Estimated by a model fitted to DFT

Q: What does ML-estimated r2SCAN+rVV10 give for the cubic ScPt3(111)/cubic Pt(100) interface?
A: The ideal work of separation (W_sep) is 4.21 J/m2.

Task: estimate the ML-estimated r2SCAN+rVV10 result for the hexagonal TiB2(0001)/cubic TiRu(100) interface.
Answer: ideal work of separation (W_sep) 6.12 J/m2